Estimated by a model fitted to DFT

1. hexagonal SrAg₅(0001) with a hexagonal Nb₄AlC₃(0001) overlayer: ML-predicted r2SCAN+rVV10 work of separation (WoS) 2.8 J/m^2
2. α-B₆O(011̄2) with a tetragonal Nb₅Si₃(101) overlayer: ML-predicted r2SCAN+rVV10 (remark: this method failed a lab check: work of separation) work of separation (WoS) 4.2 J/m^2